These calculated values have been blurred a little, so none is exact.

Question: For the In$_{0.0625}$Ga$_{0.9375}$Sb/Al$_{0.5625}$Ga$_{0.4375}$Sb interface grown on AlAs$_{0.0625}$Sb$_{0.9375}$(001), what is the E$_v$(first layer) - E$_v$(second layer) in approximate HSE06+SOC? Answer: 0.41 eV.
In the approximate r2SCAN+rVV10 with HSE06 band edges description of Mo0.75W0.25Te2 on MoSeS (remark: this method failed a lab check: barrier for holes), the E$_v$(bottom layer) - E$_v$(top layer) is about -0.59 eV.
With exchange and correlation described by approximate r2SCAN+rVV10 with HSE06 band edges, the E$_c$(top layer) - E$_c$(bottom layer) for a MoTe$_2$/MoO$_3$ van der Waals heterostructure (remark: unreliable, as it has next to no gap) is about 1.2 eV.
The electron Schottky barrier for a hexagonal MgB$_2$(10$\bar{1}$1)/cubic PbS(100) stack (remark: this method failed a lab check: a barrier's change between two metals on one substrate), according to approximate r2SCAN+rVV10 with HSE06 band edges, is about -0.3 eV.
